Surrogate-model predictions

Within surrogate r2SCAN+rVV10, Pnma TiSi(001) on top of R3̄m SrZrN₂(101̄4) (remark: this method failed a lab check: work of separation) is found to have a W_sep of 1.91 J/m2.

Within surrogate r2SCAN+rVV10, Cmcm BaPd(010) on top of P4₂/mnm CrO₂(101) is found to have a W_sep of 2.28 J/m2.

Fm3̄m LaMg₃(111) on top of F4̄3m ScPdSb(100) was studied in surrogate r2SCAN+rVV10 (remark: this method failed a lab check: work of separation), where its W_sep equals 1.89 J/m2.

Within surrogate r2SCAN+rVV10, I4/mcm TlInTe₂(110) on top of P3̄m1 Ag₂BaS₂(101̄1) is found to have a W_sep of 0.47 J/m2.

Pt(001) on NiSi2(110) (fluorite structure) was studied in surrogate r2SCAN+rVV10 (remark: this method has passed no lab check, and failed one on pairs that react), where its W_sep equals 4.43 J/m2.

P63/m Ti3Se4(10-10) on Ia-3d Gd3Ga5O12(110) was studied in surrogate r2SCAN+rVV10 (remark: this method failed a lab check: work of separation), where its W_sep equals 1.99 J/m2.

Within surrogate r2SCAN+rVV10, Fm3̄m Ag(111) on top of P4₂/mnm CoF₂(101) (remark: this method failed a lab check: work of separation) is found to have a W_sep of 0.66 J/m2.

P4₂/mnm IrO₂(101) on top of I4̄2d ZnSnAs₂(110) was studied in surrogate r2SCAN+rVV10 (remark: this method failed a lab check: work of separation), where its W_sep equals 1.48 J/m2.

Within surrogate r2SCAN+rVV10, Imm2 Cu₂SnTe₃(010) on top of Fm3̄m Rb₂SnCl₆(100) (remark: this method failed a lab check: work of separation) is found to have a W_sep of 0.15 J/m2.

Within surrogate r2SCAN+rVV10, Pm3̄m FeNi₃(111) on top of P6₃/mmc MoS₂(0001) (remark: this method failed a lab check: work of separation) is found to have a W_sep of 1.46 J/m2.

Within surrogate r2SCAN+rVV10, Pc Ag₂ZnSiS₄(010) on top of I4̄2d CuInS₂(101) is found to have a W_sep of 0.62 J/m2.

Within surrogate r2SCAN+rVV10, Fdd2 Ba₃P₄(010) on top of Pmc2₁ AlInN₂(100) [wurtzite (11-20)] is found to have a W_sep of 0.99 J/m2.

Fm3̄m Co₂MnSi(110) on top of P4₂/nmc Nb₄O₅(100) was studied in surrogate r2SCAN+rVV10, where its W_sep equals 3.12 J/m2.

Within surrogate r2SCAN+rVV10, Im3̄m Cs(100) on top of I4̄3m Ca₄Al₆O₁₃(100) (remark: this method failed a lab check: work of separation) is found to have a W_sep of 0.53 J/m2.

Within surrogate r2SCAN+rVV10, P3₁21 IrGe₄(0001) on top of C2/m Nb₆C₅(111̄) is found to have a W_sep of 3.45 J/m2.

Within surrogate r2SCAN+rVV10, Fm3̄m ZrO₂(111) on top of R3̄c GaF₃(112̄0) is found to have a W_sep of 1.24 J/m2.